Surrogate-model predictions

ML-predicted HSE06 gives the silver-magnesium pair (AgC–MgSi) in 4H-SiC a complex binding energy (energy cost of separating the pair) for neutral defects of 2.99 eV.
ML-estimated HSE06 predicts that C on Se's site next to Cl on Se's site in 2H-WSe2 (P63/mmc) has a complex binding energy (energy cost of separating the pair) for C<sub>Se</sub>[-1] + Cl<sub>Se</sub>[+1] -> (C<sub>Se</sub>–Cl<sub>Se</sub>)[0] of 0.63 eV.
estimated HSE06 gives W on B's site next to interstitial Cl in h-BN (P63/mmc) a complex binding energy (energy cost of separating the pair) for W<sub>B</sub>[-1] + Cl<sub>i</sub>[-1] -> (W<sub>B</sub>–Cl<sub>i</sub>)[-2] of 1.16 eV.
ML-predicted HSE06 predicts that P on Zr's site next to Ta on Hf's site in HfZrO4 (Pc) (an ordered alloy) has a complex binding energy (energy cost of separating the pair) for P<sub>Zr</sub>[-1] + Ta<sub>Hf</sub>[+1] -> (P<sub>Zr</sub>–Ta<sub>Hf</sub>)[0] of 0.46 eV.
surrogate HSE06 predicts that the silicon-iron pair (Si<sub>Zr</sub>–Fe<sub>i</sub>) in monoclinic ZrO<sub>2</sub> (P2<sub>1</sub>/c) has a complex binding energy (energy cost of separating the pair) for neutral defects of 0.98 eV.
ML-predicted HSE06 predicts that the phosphorus-copper pair (P<sub>Si</sub>–Cu<sub>i</sub>) in Si has a complex binding energy (energy cost of separating the pair) for p-type limit, E<sub>F</sub> = E<sub>v</sub> of -0.46 eV.
surrogate HSE06 predicts that the nitrogen-nitrogen pair (NO–NO) in rutile SnO<sub>2</sub> (P4<sub>2</sub>/mnm) has a complex binding energy (energy cost of separating the pair) for N<sub>O</sub>[0] + N<sub>O</sub>[+2] -> (N<sub>O</sub>–N<sub>O</sub>)[+2] of 2.69 eV.
ML-estimated HSE06 gives Nb on Al's site next to interstitial F in alpha-Al2O3 (R-3c) a complex binding energy (energy cost of separating the pair) for Nb<sub>Al</sub>[-2] + F<sub>i</sub>[-1] -> (Nb<sub>Al</sub>–F<sub>i</sub>)[-3] of -0.12 eV.
surrogate HSE06 predicts that a defect pair of a substitutional vanadium impurity and an oxygen interstitial defect in Ge has a complex binding energy (energy cost of separating the pair) for neutral defects of 0.65 eV.
ML-predicted HSE06 predicts that Al on Ge's site next to Cd on Ge's site in α-quartz GeO2 (P3121) has a complex binding energy (energy cost of separating the pair) for E<sub>F</sub> = E<sub>v</sub> + E<sub>g</sub>/2 of -0.33 eV.
ML-HSE06 gives Cd on In's site next to a vacancy of In in bixbyite In2O3 (Ia-3) a complex binding energy (energy cost of separating the pair) for neutral defects of 1.25 eV.
surrogate HSE06 gives the hafnium-carbon pair (Hf<sub>C</sub>–C<sub>i</sub>) in C (Fd-3m) a complex binding energy (energy cost of separating the pair) for Hf<sub>C</sub>[0] + C<sub>i</sub>[-2] -> (Hf<sub>C</sub>–C<sub>i</sub>)[-2] of 3.81 eV.
ML-predicted HSE06 predicts that the yttrium-fluorine pair (Y<sub>Si</sub>–F<sub>i</sub>) in α-quartz SiO<sub>2</sub> (P3<sub>2</sub>21) has a complex binding energy (energy cost of separating the pair) for p-type limit, E<sub>F</sub> = E<sub>v</sub> of 0.94 eV.
ML-HSE06 gives the chlorine-germanium pair (ClN–GeAl) in AlN a complex binding energy (energy cost of separating the pair) for E<sub>F</sub> = E<sub>v</sub> + E<sub>g</sub>/2 of -1.44 eV.
ML-HSE06 gives the iron-tungsten pair (FeGa–WGa) in beta-Ga<sub>2</sub>O<sub>3</sub> a complex binding energy (energy cost of separating the pair) for n-type limit, E<sub>F</sub> = E<sub>c</sub> of 0.07 eV.
ML-predicted HSE06 predicts that the carbon-potassium pair (C<sub>i</sub>–K<sub>i</sub>) in InP has a complex binding energy (energy cost of separating the pair) for neutral defects of 0.89 eV.
ML-estimated HSE06 predicts that the calcium-vacancy pair (CaZn–VGa) in InGaZnO<sub>4</sub> (P2/m) (an ordered alloy) has a complex binding energy (energy cost of separating the pair) for Ca<sub>Zn</sub>[0] + Va<sub>Ga</sub>[-3] -> (Ca<sub>Zn</sub>–Va<sub>Ga</sub>)[-3] of 0.24 eV.
surrogate HSE06 predicts that the vacancy-sodium pair (Va<sub>B</sub>–Na<sub>i</sub>) in cubic BAs has a complex binding energy (energy cost of separating the pair) for Va<sub>B</sub>[-2] + Na<sub>i</sub>[+1] -> (Va<sub>B</sub>–Na<sub>i</sub>)[-1] of 2 eV.
ML-HSE06 gives the arsenic-vacancy pair (AsMg–VMg) in MgO a complex binding energy (energy cost of separating the pair) for As<sub>Mg</sub>[+3] + Va<sub>Mg</sub>[-1] -> (As<sub>Mg</sub>–Va<sub>Mg</sub>)[+2] of 2.01 eV.
surrogate HSE06 gives the niobium-copper pair (Nb<sub>Ga</sub>–Cu<sub>i</sub>) in GaSb a complex binding energy (energy cost of separating the pair) for Nb<sub>Ga</sub>[0] + Cu<sub>i</sub>[+1] -> (Nb<sub>Ga</sub>–Cu<sub>i</sub>)[+1] of 0.19 eV.
estimated HSE06 gives the cadmium-titanium pair (CdZn–TiZn) in zinc-blende ZnS (F-43m) a complex binding energy (energy cost of separating the pair) for Cd<sub>Zn</sub>[0] + Ti<sub>Zn</sub>[+2] -> (Cd<sub>Zn</sub>–Ti<sub>Zn</sub>)[+2] of 0.13 eV.
ML-estimated HSE06 predicts that Li on Si's site next to S on N's site in Si2N2O (Cmc21) has a complex binding energy (energy cost of separating the pair) for Li<sub>Si</sub>[-3] + S<sub>N</sub>[+1] -> (Li<sub>Si</sub>–S<sub>N</sub>)[-2] of 3.24 eV.
surrogate HSE06 predicts that the chlorine-rhenium pair (ClO–ReCu) in cuprite (Cu<sub>2</sub>O) has a complex binding energy (energy cost of separating the pair) for n-type limit, E<sub>F</sub> = E<sub>c</sub> of 0.55 eV.
estimated HSE06 gives Ag on Hf's site next to Ti on Hf's site in monoclinic HfO2 (P21/c) a complex binding energy (energy cost of separating the pair) for Ag<sub>Hf</sub>[-1] + Ti<sub>Hf</sub>[0] -> (Ag<sub>Hf</sub>–Ti<sub>Hf</sub>)[-1] of 0.4 eV.